Estimated by a model fitted to DFT

crystal  theory  remark  work of interfacial separation [J/m²]
film of Nb3Pt(110) on LiZnP(110)  ML-estimated r2SCAN+rVV10  this method failed a lab check: work of separation  2.6